Neural-network predictions for possibly hypothetical materials (not calculations):

When rhombohedral ordered Sn0.75Ge0.25Te in R3m is calculated with ML-r2SCAN+rVV10, the single-crystal elastic constant C11 is 71 GPa.

When Sn2Ga3Al5 in Ibam is calculated with ML-r2SCAN meta-GGA, the single-crystal elastic constant C11 is 96 GPa.